Rough figures, taken from calculations and perturbed at random.

Property: upper-bound migration barrier for 3D percolation; system: W hopping between interstitial positions in ZrO$_{2}$ (P2$_{1}$/c, monoclinic, +2 charge state); approximate r²SCAN value: about 3.54 eV.
Note on Cl migration by the interstitial mechanism in InGaAs2 (P-4m2, ordered zinc-blende, charge -1) (remark: The lowest form's or the saddle's largest moves, in the smaller cell and then in HSE06, add up to over 0.8 Å, so HSE06's value is less sure): upper-bound migration barrier for 3D percolation with approximate r²SCAN is about 0.8 eV.
With exchange and correlation described by approximate r²SCAN, the upper-bound migration barrier for 3D percolation for the Ta–vacancy pair moving on the Sn sublattice in SnO$_{2}$ (P4$_{2}$/mnm, rutile, -3 charge state) is 4.89 eV.
In the case of Ta hopping between interstitial positions in ordered Hf$_{0.5}$Zr$_{0.5}$O$_{2}$ (Pc, ordered ferroelectric, +5 charge state) (remark: The r2SCAN search in the smaller supercell gave a path whose top lies 0.3 eV above this path's highest saddle in that same cell; r2SCAN's barrier changed by -0.65 eV from the smaller supercell to the larger, so it may not be converged in the cell's size), the upper-bound migration barrier for 3D percolation from approximate r²SCAN is about 3.46 eV.
The approximate r²SCAN result for the upper-bound migration barrier for 3D percolation of Au hopping between interstitial positions in TiO$_{2}$ (P4$_{2}$/mnm, rutile, +1 charge state) is about 1.2 eV.
In this work, the upper-bound migration barrier for 3D percolation for Hf hopping between interstitial positions in ZrSiO$_{4}$ (I4$_{1}$/amd, zircon-type, +2 charge state) (remark: In r2SCAN a form with the displaced host atom further from the guest, or the host further rearranged, lies up to 0.1 eV below the lowest compact form) at the approximate r²SCAN level is about 2.16 eV.
Approximate r²SCAN upper-bound migration barrier for 3D percolation for Cl migration by the interstitial mechanism in SnO2 (P42/mnm, rutile, charge +1): about 1.05 eV.
The approximate r²SCAN upper-bound migration barrier for 3D percolation for La migration by the vacancy mechanism in Al2O3 (C2/m, θ-phase, on Al's site, paired with a vacancy of Al, charge -3) (remark: The r2SCAN search in the smaller supercell gave a path whose top lies 0.3 eV above this path's highest saddle in that same cell) is about 3.6 eV.
What does approximate r²SCAN give for the upper-bound migration barrier for 3D percolation of Al hopping between interstitial positions in ZrSiO$_{4}$ (I4$_{1}$/amd, zircon-type, +3 charge state)? about 2.12 eV.
